Estimated by a model fitted to DFT

[ML-estimated r2SCAN+rVV10] Pm-3m YbHg(100)/Cmmm Nb5B6(010): interfacial work of separation = 2.9 J/m2
[ML-estimated r2SCAN+rVV10] film of CuAu(101) on SrMoO3(110) (remark: this method has passed no lab check, and failed one on pairs that react): interfacial work of separation = 1.2 J/m2
[ML-estimated r2SCAN+rVV10] P-6m2 ZrTe(10-11)/P-3m1 Ta2C(01-11): interfacial work of separation = 2.7 J/m2
[ML-estimated r2SCAN+rVV10] film of Pb(111) on Na2O(111) (remark: this method failed a lab check: a work of adhesion's change between two substrates): interfacial work of separation = 0.4 J/m2
[ML-estimated r2SCAN+rVV10] Pm-3m Ca3PN(100)/F-43m ZnTe(110): interfacial work of separation = 0.8 J/m2
[ML-estimated r2SCAN+rVV10] R-3m PtTe(0001)/Pnma ZrPtGe(001): interfacial work of separation = 1.6 J/m2
[ML-estimated r2SCAN+rVV10] Pa-3 PtP2(100)/P4/nmm PbBrF(001): interfacial work of separation = 0.6 J/m2
[ML-estimated r2SCAN+rVV10] Fd-3m Ge(100)/I4_1/a SrWO4(101): interfacial work of separation = 0.5 J/m2
[ML-estimated r2SCAN+rVV10] P6_3/mmc Tb(0001)/P6_3/mcm Hf5Ge3(10-11): interfacial work of separation = 3 J/m2
[ML-estimated r2SCAN+rVV10] P63/mmc NiSb(10-11) on P-6m2 NbN(10-11): interfacial work of separation = 3.2 J/m2
[ML-estimated r2SCAN+rVV10] Pnma Ru4Si3(001)/Im-3m W(111): interfacial work of separation = 5.3 J/m2
[ML-estimated r2SCAN+rVV10] P4/mmm NbIr(100)/P-3m1 Ti2O(01-11): interfacial work of separation = 4.3 J/m2